A fitted model's guesses for materials that may not exist

We ran ML-r2SCAN+rVV10 on the (010) surface of SrLi6MgC5O15 (Cmc21) and found that its ionization potential is 5.97 eV.

When an In0.4375Ga0.5625As0.5625P0.4375/GaAs heterostructure (substrate: In0.5Ga0.5As(001)) is calculated with ML-HSE06 with spin–orbit coupling (remark: this method failed a lab check), the valence band discontinuity ΔE_v (positive if higher in the first layer) is -0.24 eV.